Within ML-r2SCAN, the dilute limit of Pt doping in Ir in Fm-3m, No. 225 is found to have a dissolution energy from the elemental solute of 0.3 eV.
Within ML-r2SCAN, Ba<sub>2</sub>SrGe<sub>2</sub> in C2/c, No. 15 is found to have a formation enthalpy of -0.6 eV atom⁻¹.
Within ML-r2SCAN+rVV10, Na<sub>0.35</sub>P<sub>0.27</sub>Si<sub>0.2</sub>La<sub>0.18</sub>O<sub>1.52</sub> glass (remark: a learned potential made the glass) is found to have an energy of formation ΔE<sub>f</sub> of -2.9 eV atom⁻¹.
Within ML-r2SCAN, Al4W5IrN12 in Amm2 is found to have an elastic shear modulus of 199 GPa.